{"compound": "Rb2TbGaSi4O12", "space_group": "#15", "method": "ML-r2SCAN", "electron band mass [m_e]": 0.49}
{"compound": "CsSrFe3O6", "space_group": "#4", "method": "ML-r2SCAN+U", "electron band mass [m_e]": 28}
{"compound": "SnTeAsO5F5", "space_group": "#14", "method": "ML-r2SCAN+rVV10", "electron band mass [m_e]": 0.89}
{"compound": "BiVSiO6", "space_group": "P-6c2", "method": "ML-r2SCAN+rVV10", "electron band mass [m_e]": 2.19}